YIrB (space group I41md, #109), (100) facet
functional: ML-r²SCAN
surface energy σ: 1.68 J/m2

Sc(0001) on KBr(110) (rock salt structure)
functional: ML-r2SCAN+rVV10 with HSE06 band edges
ΦBn: 0.79 eV